Estimates, from a fitted model

For each compound: ML-estimated Debye temperature [K]; ML-estimated enthalpy of formation [eV/atom]; ML-estimated Young's modulus [GPa]; ML-estimated volume per atom V₀ [Å³ per atom]
CuBiTe, 150 -0.11 43.5 26
Sr4SbAsO, 260 -1.8 75 29
K$_8$NbAs$_5$Pb$_{0.94}$Sn$_{0.06}$, 180 -0.57 25.1 33
MnC2, 530 0.30 146 10.2
Bi$_{14}$Co$_3$, 120 0.06 40.1 28
K$_{1.8}$P$_{0.2}$S$_5$, 210 -0.69 19.0 27
ZrMnTiTaHf, 260 -0.14 142 18.5
Zr0.57Cd5B2.43, 290 -0.11 116 16.0
Tl$_2$Sm$_3$, 160 -0.47 61 29
NiH$_4$Cl$_2$O$_8$, 350 -0.53 40.3 10.9
BiNdSSeO, 220 -1.8 80 23
V$_6$Co$_3$Si$_2$Ag$_9$O$_{28}$, 320 -1.7 77 12.3
CoCeC$_3$, 430 -0.29 179 12.1
Pb$_2$TlBr$_5$, 110 -1.0 21.7 31
CaS$_2$As$_2$, 270 -1.0 52 23
Ca2PtSi1.2As1.8, 280 -0.9 94 22
Li$_{0.3}$Ta$_{0.25}$As$_{0.75}$S$_2$, 230 -0.58 36.4 22
Co$_{1.25}$Si$_{0.2}$Ge$_{0.8}$, 420 -0.28 211 12.4
In$_{0.56}$La$_{0.44}$, 200 -0.61 68 30
Ca2Mn2NiP2O2, 370 -1.7 136 14.6
B2 Os3 Tm1, 340 -0.37 299 13.2
BiNdTeSO, 200 -1.7 68 24
Ni$_{0.09}$Fe$_{0.91}$Al$_2$O$_4$, 690 -2.9 227 9.7
Zr6Sb2Ru, 300 -0.71 163 22